Surrogate-model predictions

Fd-3m Bi2Ru2O7(111) on Imm2 Cu2SnTe3(101); ML-r2SCAN+rVV10; work of interfacial separation 1.2 J/m^2
tetragonal InGaAs2(100) [zincblende (110)] grown on tetragonal BaMoO4(001); ML-r2SCAN+rVV10; work of interfacial separation 0.49 J/m^2
hexagonal CdS(10-10) grown on cubic InAs(100); ML-r2SCAN+rVV10; work of interfacial separation 0.59 J/m^2
cubic Rh2P(111) grown on cubic Tl2PtCl6(111); ML-r2SCAN+rVV10 (remark: this method failed a lab check: work of separation); work of interfacial separation 0.99 J/m^2